* TiAl(101) on LiYF4(101) (scheelite structure): ML-r2SCAN+rVV10 (remark: this method failed a lab check) work of separation W_sep 0.7 J/m^2